Surrogate-model predictions

## β-silicon nitride, In–C complex (InSi–CSi)
ML-estimated HSE06 hybrid DFT results
binding energy for C_{Si}⁰ + In_{Si}⁰ ⇌ (C_{Si}–In_{Si})⁰ (isolated defects minus complex): 1.29 eV

## alpha-alumina, Si–P complex (SiAl–PAl)
ML-HSE06 hybrid DFT results
binding energy for Fermi level at the valence band maximum (isolated defects minus complex): -0.65 eV

## zinc-blende Si0.5Ge0.5, F–Be complex (F_{i}–Be_{Ge}), alloy in an ordered configuration
ML-predicted HSE06 hybrid DFT results
binding energy for Fermi level in the middle of the gap (isolated defects minus complex): 1.12 eV

## 4H-silicon carbide, Li–Co complex (Li_{i}–Co_{i})
ML-HSE06 hybrid DFT results
binding energy for Co_{i}⁺ + Li_{i}⁺ ⇌ (Co_{i}–Li_{i})²⁺ (isolated defects minus complex): -0.08 eV

## IGZO (InGaZnO4) (P2/m, No. 10), S–P complex (SO–PO), alloy in an ordered configuration
surrogate HSE06 hybrid DFT results
binding energy for P_{O}⁻ + S_{O}⁰ ⇌ (P_{O}–S_{O})⁻ (isolated defects minus complex): 0.17 eV

## monoclinic HfO2 (P21/c), Lu on Hf's site next to interstitial Be
ML-predicted HSE06 hybrid DFT results
binding energy for neutral defects (isolated defects minus complex): 3.79 eV

## wurtzite GaN (P63mc), As on N's site next to interstitial Cl
ML-predicted HSE06 hybrid DFT results
binding energy for Fermi level at the valence band maximum (isolated defects minus complex): 0.07 eV

## wurtzite aluminum nitride, Be–As complex (BeAl–AsN)
ML-HSE06 hybrid DFT results
binding energy for As_{N}³⁺ + Be_{Al}⁰ + h⁺ ⇌ (As_{N}–Be_{Al})⁴⁺ (isolated defects minus complex): 3.08 eV